| Crystal | Space group | Case | Method | Remark | Result |
|---|---|---|---|---|---|
| SrSO4 | Pnma, #62 | F_O | ML-r²SCAN with HSE06 band edges | further charges may be stable | (0/-) CTL above the VBM 3.55 eV |
| amorphous Si61Ge16Ti13B10 oxide | - | - | ML-r²SCAN+rVV10 | a learned potential made the glass | E 54 GPa |
| TiIr2Hf8 | Immm | - | ML-DFT (r2SCAN) | - | plasma frequency 2.69 eV |
| Y7GaS5 | Cmcm, #63 | - | ML-DFT (r2SCAN) | - | bulk elastic modulus 87 GPa |
| ordered CdTe0.25Se0.75 | Pmm2, #25 | Cr_Cd | an ML model of the study of a defect (r²SCAN+rVV10, against HSE06's band edges, with one trapped carrier's self-interaction removed) | further charges may be stable | formation energy of the defect with the Fermi level at mid-gap, under growth conditions that favour it 0.97 eV |
| Fm-3m Al(100) on Ima2 Sr2Al2O5(100) | - | - | ML-r²SCAN+rVV10 with HSE06 band edges | this method failed a lab check | electron Schottky barrier 1.42 eV |
| melt-quenched amorphous Ge5Sb45Se50 | - | - | ML-r²SCAN+rVV10 | a learned potential made the glass | E 21.2 GPa |
| RaOs2I3Cl13 | Pmmn | - | ML-r²SCAN+rVV10 | - | effective mass (holes) 5.1 mₑ |
| amorphous As81Si19 oxide | - | - | ML-r²SCAN+rVV10 | a learned potential made the glass | E 45.8 GPa |
| LaAlS3 | R-3c | S migration by the vacancy mechanism, charge: -2, path: the easiest | ML-r²SCAN on a learned potential's paths | - | migration barrier E_m 0.74 eV |
| solid solution of indium in rhodium at a temperature of 850 K | - | - | ML-DFT (r2SCAN) | - | grain boundary segregation free energy -0.52 eV |
| K2GeSe2 | P2_1/c, #14 | - | ML-r²SCAN+rVV10 | - | modulus of rigidity 9.8 GPa |